Calculated results with some random noise added

Formula, Space group, Case, Method, Remark, Result
4H-SiC, P63mc, nearest-neighbour configuration of substitutional N on the C site and a single Si vacancy, approximate HSE06, N_C–v_Si can rearrange into a lower defect, transition level below conduction band (-1/-2) 0.82 eV
HfZrO4, Pc, "C on O's site, an ordered alloy", approximate HSE06, the host may rearrange around C_O(+4), ε(+4/+3) measured down from the conduction band edge 3.15 eV
monoclinic HfO2, P21/c, C in place of one O atom next to S at an O site, approximate HSE06, the host may rearrange around C_O–S_O(+8); C_O–S_O(+8) may not be converged; C_O–S_O(+6) may not be converged; a level of C_O–S_O may be missing, ε(+8/+6) measured down from the conduction band edge 4.8 eV